Estimates, from a fitted model

# ML-estimated thermal conductivity k [W m⁻¹ K⁻¹]; ML-estimated heat of formation [eV/atom]
calcium gallium antimonide Ca5Ga2Sb6 1.38, -0.85
SiSn2O4 2.79, -2.13
PPtGe 13.3, -0.53
SrIn4Ba2Fe2O12 2.85, -2.23
ZnSnP1.48As0.52 3.84, -0.29
Ta2Te3O14 8.0, -1.79
Sc2FeSN6 6.5, -0.64
Mg7Ti4H2O16 3.48, -2.99
Rb8Na3Ge2I15 0.312, -1.32
RuCoO 24.4, -0.69
CaMgGeO4 3.68, -2.81
RbBa3SbO6 1.00, -2.56
Cs4Na2Hf3F18 1.06, -3.69
Rb(NiO)2 4.91, -1.19
Eu5Hf2BAs7 1.59, -1.18
manganese molybdenum sulfide MnMo4S8 7.3, -0.92
NaNi3Br6Cl 1.24, -0.92
CrGeSe0.1Te2.9 1.52, -0.29
Re0.2Sb1.8O5 7.7, -1.52
LaSbPd 1.75, -1.19
potassium silver telluride K3AgTe2 1.09, -0.97
potassium samarium telluride KSmTe2 1.81, -1.60
cesium copper fluoride Cs2CuF4 1.05, -2.57
BiNiSeO 2.88, -0.72
Ca10ZrB6N14 3.77, -1.33
K3GaAg3As3 1.03, -0.40
Li0.6Na0.4PrW2O8 2.20, -2.65
Hf1.04Zr0.96As 14.6, -1.05
As2Na2Si 2.13, -0.46
niobium iron arsenide NbFeAs 9.7, -0.52
gallium tin mercury phosphide Ga2SnHgP4 5.1, -0.28
Tm2S2.85Se0.15 1.88, -2.32